Surrogate-model predictions

BAs (space group F-43m), La migration by the interstitial mechanism, zinc-blende, charge +3 / ML-predicted r²SCAN / migration barrier 2.3 eV